Task: estimate the ML-DFT-r2SCAN result for YTa$_3$O$_9$ (P2$_1$/m).
Answer: predicted direct-gap volume deformation potential a$_V$ -3.52 eV

Task: estimate the ML-DFT-r2SCAN result for La$_{12}$MnIrPd$_2$Pt$_4$ (P3m1).
Answer: density of states at the Fermi level 0.78 per eV per atom

Q: What does ML-DFT-r2SCAN give for Y3Co2Ir3 (Pmma)?
A: The largest local moment is 1.79 Bohr magnetons.

Task: estimate the ML-DFT-r2SCAN result for Ca$_3$FeZn$_8$ (Im$\bar{3}$m).
Answer: optical dielectric constant (real part, 633 nm) -11.6